Machine-learning estimates, not calculations

Task: estimate the ML-estimated r²SCAN+rVV10 result for I4/mmm Y2BiO2(001) on an I4/mmm TiAl3(001) substrate.
Answer: work of separation 2.7 J/m²

Task: estimate the ML-estimated r²SCAN+rVV10 result for P4/mbm Ta3B2(110) on an Im-3m Nb(110) substrate.
Answer: work of separation 5.6 J/m²

Q: What does ML-estimated r²SCAN+rVV10 give for Fm-3m Pd(100) on a Pm-3m RuAl(111) substrate?
A: The work of separation is 4.4 J/m².

Q: What does ML-estimated r²SCAN+rVV10 give for Fm-3m Co2FeAl(100) on a Pm-3m RbAu(110) substrate (remark: this method failed a lab check: work of separation)?
A: The work of separation is 1.4 J/m².

Q: What does ML-estimated r²SCAN+rVV10 give for R-3c AlF3(11-20) on I4/mcm SrS2(112)?
A: The work of separation is 0.8 J/m².

Task: estimate the ML-estimated r²SCAN+rVV10 result for P63/mmc C(0001) on a P21/c MoO2(010) substrate.
Answer: work of separation 0.5 J/m²